Estimates for ideal, clean interfaces

Formula, Theory, Ideal work of separation (W_sep) [J/m^2]
TaSb₂(001) (C2/m) grown on WB₂(0001) (P6₃/mmc), ML-estimated r2SCAN+rVV10, 4.5